Machine-learning estimates for known or invented materials.

We ran an ML model of a learned potential on a-Si0.54Sr0.28Y0.18O1.63 and found that its density is 3.52 g/cm³.
We ran ML-HSE on a-Ga5Ge45Te50 (remark: a learned potential made the glass) and found that its predicted gap without tail states is 1.27 eV.
We ran ML-r²SCAN on a dilute Ru impurity in Hf in P4_132 and found that its heat of solution from its element is 0.00 eV.
We ran ML-r²SCAN+U on Ca13Ni4VO18 in C2/m and found that its bulk modulus is 129 GPa.
We ran ML-r²SCAN+rVV10 on the Tl (0001)/SrF2 (111) (fluorite structure) interface (remark: this method failed a lab check) and found that its work of separation is 0.31 J/m².
We ran ML-HSE on Y5GaBi2 in Pnma and found that its predicted band gap is 0.00 eV.
When As2VO(PO4)2 in Cc is calculated with ML-r²SCAN+U, the mean electron effective mass is 9.8 m_e.
We ran ML-r²SCAN+rVV10 on As6H21Cl3N2 in P1 and found that its hole mass is 4.1 m_e.
We ran ML-r²SCAN with HSE06 band edges on Hf on Ba's site in BaHfF6 in R-3 (in the growth that favours it most) (remark: further charges may be stable) and found that its formation energy with Fermi level in mid gap is -1.72 eV.
We ran ML-r²SCAN on Sr3Ca3Al16Si2 in R3m and found that its plasma frequency is 4.06 eV.
When the interface of Cd0.6875Mg0.3125S0.75Se0.25 with Hg0.625Mg0.375Se on In0.875Al0.125As(001) is calculated with ML-HSE06+SOC (remark: this method failed a lab check), the hole barrier from the first layer into the second is -0.58 eV.
We ran ML-r²SCAN+U on Mg2WMoO6 in Cm and found that its hole mass is 4.0 m_e.